Estimated by a model fitted to DFT

When Pm-3m FeRh(100) on F-43m CdSe(110) is calculated with ML-r2SCAN+rVV10 (remark: this method failed a lab check: work of separation), the work of interfacial separation is 1.8 J m⁻².

We ran ML-r2SCAN+rVV10 on the Nb3Au(100)/MoP2(010) interface and found that its work of interfacial separation is 3.6 J m⁻².